# A fitted model's guesses for materials that may not exist

We ran ML-r2SCAN+rVV10 on CsCdAsBr6 (P-6) and found that its effective mass (holes) is 7.8 m₀.
We ran ML-r2SCAN on trigonal SrTl₂GeS₄ (#154) and found that its effective mass (holes) is 0.78 m₀.
We ran ML-r2SCAN+rVV10 on triclinic C₆H₆I₂N₂O (#2) and found that its effective mass (holes) is 3.21 m₀.
We ran ML-r2SCAN+U on LiNiSbO4 (Imma) and found that its effective mass (holes) is 3.03 m₀.